Values estimated by a neural network for real and hypothetical materials (not calculations):

When fluorine substituting for oxygen in In2TiO5 (indium titanate) [Pnma] (growth conditions giving the lowest defect formation energy) is calculated with ML-r2SCAN with HSE06 band edges (remark: further charges may be stable), the defect formation energy with EF halfway between the VBM and CBM is -1.40 eV.

When GeSe [I4/m] is calculated with ML-HSE06, the predicted band gap is 1.25 eV.